tetragonal SmCoRh₂ (P4/mmm, tetragonal); ML-r²SCAN; reflectance (450 nm): 54.3 %
cubic Sr₂PdAg (Fm3̄m, cubic); ML-r²SCAN; reflectance (450 nm): 50.0 %